Estimates, from a fitted model

# ML-estimated electrical resistivity [microhm-centimetres]; ML-estimated formation enthalpy [eV/atom]; ML-estimated Young's modulus [GPa]
Ce2Ni17 (P6_3/mmc) | 35.0 -0.21 181
Ti5.051Mn0.01Ge2.356Ga0.583 | 115 -0.65 200
Zr2NO | 45.0 -2.42 297
Nb11Ge8 | 110 -0.51 253
CaNi2Sb2 | 26.4 -0.57 76
CeB2 | 47.0 -0.70 264
Pr3Cu4Pb4 | 50.0 -0.43 95
As3Ni | 62 -0.19 141
CaNi3Ge6Os3 | 210 -0.29 197
NaSr0.8Tb0.2 | 34.0 -0.01 11.8
Mn0.08Co0.92Te1.77 | 110 -0.26 98
Ti5GaAs2 (I4/mcm) | 125 -0.84 200
CuCo6P4 | 98 -0.51 236
Yb2V2Pb | 114 -0.25 82
SmGa2Mn2 | 122 -0.44 114
FeMoP2 | 73 -0.60 324
NaEu(FeAs)4 | 282 -0.49 85
Mn5SiHg2 | 138 -0.10 127
HfTiInB (P6_3/mmc) | 33.7 -0.56 190
V3Ga5 (I4/mmm) | 79 -0.21 196
AuSn3 | 26.9 -0.11 49.5
PdP | 54 -0.49 134
Y2InNi2 (P4/mbm) | 40.9 -0.51 99
Cu6Ge5 | 20.5 -0.02 123
CeFe4Al8 | 96 -0.38 190
La0.31Lu0.69As | 115 -1.57 125
TaC0.9344N0.0596 | 30.7 -0.74 510
Mn2GaC | 70 -0.15 200
Nb2PdC | 70 -0.50 203
TmNi2Cd2C | 41.8 -0.30 137
Ge5IrTm | 140 -0.48 112
Ba2Dy(CuO2)4 | 206 -1.95 120